Formula  Symmetry  System  Theory  Remark  Result
Ac$_9$Ag$_3$S$_{14}$Si$_3$Te$_7$  No. 1  -  ML-r2SCAN+rVV10  -  G-modulus 25 GPa
Cr$_2$Ir$_2$Ni  No. 12  (11$\bar{1}$) face  ML-PBEsol  -  electron work function 4.6 eV
Hf$_4$Ir$_3$Pd  No. 47  -  ML-r2SCAN  -  predicted electronic band gap 0.0 eV
Co$_3$Ge$_4$Ni  No. 6  -  ML-r2SCAN  -  unscreened plasma frequency 3.2 eV
Sc$_5$Si$_3$ on a 6H-SiC(000$\bar{1}$) substrate  -  -  ML-r2SCAN  -  interface energy per unit area 1.6 J/m2
largely disordered La3Pt on amorphous HfO2  -  -  ML-r2SCAN  a learned potential made the glass; this method failed a lab check  effective work function 3.3 eV
melt-quenched amorphous Si$_{0.58}$La$_{0.32}$Al$_{0.1}$O$_x$  -  -  ML-r2SCAN  a learned potential made the glass  energy of formation per atom -3.2 eV per atom
La$_2$SiO$_5$($\bar{1}$01)–Ag(111) interface  -  -  ML-r2SCAN+rVV10 with HSE06 band edges  -  electron Schottky barrier 3.0 eV
Mo$_6$NbSe$_8$  No. 2  (100) face  ML-RPBE  -  DFT (RPBE) adsorption energy for O* -0.4 eV
melt-quenched amorphous Se$_{0.42}$Ge$_{0.32}$S$_{0.16}$Te$_{0.1}$  -  -  ML-r2SCAN with HSE06's shift  a learned potential made the glass; this method failed a lab check  predicted Tauc gap 1.4 eV
CrCsF$_8$H$_2$Na  No. 11  -  ML-r2SCAN+U  without LO-TO splitting  highest optical phonon frequency at Γ 3210 cm⁻¹
HfSiO$_4$ with a MoAl overlayer  -  -  ML-r2SCAN  a learned potential made the glass  unrelaxed W$_{sep}$ 1.1 J/m2